Predictions of a model fitted to DFT for possibly hypothetical materials (not simulated directly)

When Ba3 Ca4 La2 Sr3 (space group Imma, No. 74) is calculated with ML-r2SCAN, the plasmonic quality factor −ε1/ε2 at 633 nm is 1.01.

When BaPdCu2Ga (space group Imm2) is calculated with ML-r2SCAN, the plasmonic quality factor −ε1/ε2 at 633 nm is 0.61.

When Sc1 Zr3 (space group P4/mmm, No. 123) is calculated with ML-r2SCAN, the plasmonic quality factor −ε1/ε2 at 633 nm is 0.26.

We ran ML-r2SCAN on Mg1 Pt5 Zr4 (space group P4/mmm, No. 123) and found that its plasmonic quality factor −ε1/ε2 at 633 nm is 0.76.

When Ga1 Mg1 Sn1 Zn1 (space group F-43m, No. 216) is calculated with ML-r2SCAN, the plasmonic quality factor −ε1/ε2 at 633 nm is 1.74.

We ran ML-r2SCAN on La2 Mg1 Sn10 Tm3 Zn6 (space group P-3m1, No. 164) and found that its plasmonic quality factor −ε1/ε2 at 633 nm is 0.07.

We ran ML-r2SCAN on Ba2 In1 Rh6 Si1 (space group R-3m, No. 166) and found that its plasmonic quality factor −ε1/ε2 at 633 nm is 0.25.

When Au1 Ca9 Sn11 Y2 (space group Pmma, No. 51) is calculated with ML-r2SCAN, the plasmonic quality factor −ε1/ε2 at 633 nm is 0.15.

We ran ML-r2SCAN on SrOTeS2 (space group P4/nmm) and found that its plasmonic quality factor −ε1/ε2 at 633 nm is 0.94.

When Hf2 Ir1 Zr1 (space group P4/mmm, No. 123) is calculated with ML-r2SCAN, the plasmonic quality factor −ε1/ε2 at 633 nm is 0.21.

When Ag6 In2 Sr1 (space group P6/mmm, No. 191) is calculated with ML-r2SCAN, the plasmonic quality factor −ε1/ε2 at 633 nm is 1.29.

When Mg1 Rh5 Zn4 (space group P4/mmm, No. 123) is calculated with ML-r2SCAN, the plasmonic quality factor −ε1/ε2 at 633 nm is 0.20.

When Cr3 S1 (space group P42/n, No. 86) is calculated with ML-r2SCAN, the plasmonic quality factor −ε1/ε2 at 633 nm is 0.00.

We ran ML-r2SCAN on Mg1 Pd2 Tl1 (space group Fm-3m, No. 225) and found that its plasmonic quality factor −ε1/ε2 at 633 nm is 1.84.

We ran ML-r2SCAN+rVV10 on Ba2 In1 Pd2 (space group R-3m, No. 166) and found that its plasmonic quality factor −ε1/ε2 at 633 nm is 0.31.

When Ag1 Ir4 Y5 (space group P4/mmm, No. 123) is calculated with ML-r2SCAN, the plasmonic quality factor −ε1/ε2 at 633 nm is 0.84.

We ran ML-r2SCAN on Ag14 Al3 Sb3 (space group R-3m, No. 166) and found that its plasmonic quality factor −ε1/ε2 at 633 nm is 0.71.

We ran ML-r2SCAN on Ag1 Au2 Ba6 Pd1 (space group R3, No. 146) and found that its plasmonic quality factor −ε1/ε2 at 633 nm is 0.78.

When Al1 U6 W1 (space group Amm2, No. 38) is calculated with ML-r2SCAN, the plasmonic quality factor −ε1/ε2 at 633 nm is 0.24.

We ran ML-r2SCAN+rVV10 on BaLa2Bi9 (space group C2/m) and found that its plasmonic quality factor −ε1/ε2 at 633 nm is 0.31.

When Al1 Mn2 Sc15 Sn3 Sr3 (space group Imm2, No. 44) is calculated with ML-r2SCAN, the plasmonic quality factor −ε1/ε2 at 633 nm is 0.06.

We ran ML-r2SCAN on Mn5Ga2Sn2 (space group P4/nmm) and found that its plasmonic quality factor −ε1/ε2 at 633 nm is 0.17.

We ran ML-r2SCAN on Au4In3Sn (space group Pmm2) and found that its plasmonic quality factor −ε1/ε2 at 633 nm is 1.31.

When Ga3 Y4 Zn1 (space group P4/mmm, No. 123) is calculated with ML-r2SCAN, the plasmonic quality factor −ε1/ε2 at 633 nm is 0.04.